Calculated results with some random noise added

approximate r2SCAN run on zinc-blende ZnTe, 0 state of the Sn_Zn-V_Zn pair finished: activation energy for migration (in all three dimensions) = 1.45 eV
approximate r2SCAN run on MgO (Fm-3m), C migration by the interstitial mechanism, rock-salt, charge 0, unpaired electrons: 2 finished: migration barrier (in all three dimensions) = 2.84 eV
approximate r2SCAN run on ZnO (P63mc), Pd_int in charge state +1, wurtzite, unpaired electrons: 1 finished: migration barrier (within the (0 0 1) plane) = 0.33 eV
approximate r2SCAN run on Si, Ru(i) in charge state 0, diamond-cubic, unpaired electrons: 2 (remark: By the program's test, r2SCAN's top is a crossing of two electronic states, and not a smooth saddle) finished: migration barrier (in all three dimensions) = 0.94 eV
approximate r2SCAN run on HfO2 (P21/c), Cr_int [+3], monoclinic, unpaired electrons: 3 finished: hopping barrier for long-range diffusion (along [1 0 1]) = 2.74 eV
approximate HSE06 run on WSe2, diffusing Zn interstitials, q = 0, bulk 2H finished: migration barrier (within the (0 0 1) plane) = 1.32 eV
approximate r2SCAN run on Ta (Im-3m), vacancy-mediated Pd diffusion, bcc, on Ta's site, paired with a vacancy of Ta finished: hopping barrier for long-range diffusion (in all three dimensions) = 1.36 eV
approximate r2SCAN run on GaAs (F-43m), Se on the As site paired with a As vacancy carrying total charge +2, zinc-blende (remark: The guest and the vacancy have formal charges of one sign, so they may repel, and be kept together only by the definition) finished: diffusion barrier (in all three dimensions) = 2.64 eV
approximate r2SCAN run on ZnSe (F-43m), Sb interstitial in the +3 charge state, zinc-blende finished: hopping barrier for long-range diffusion (in all three dimensions) = 0.18 eV
approximate r2SCAN run on quartz-type GeO2, interstitial Hf atom in charge state +2 (remark: The program warned of excitonic_instability at the lowest form or on the highest hop, so an electronic state may not be the lowest; At the highest saddle the closed shell isn't the lowest electronic state) finished: kinetic barrier to long-range diffusion (along [0 0 1]) = 2.74 eV
approximate r2SCAN run on fluorite CaF2, Mg_i carrying total charge +2 finished: migration barrier (in all three dimensions) = 2.47 eV
approximate r2SCAN run on rock-salt ZrN, O(i) finished: migration energy (in all three dimensions) = 2.64 eV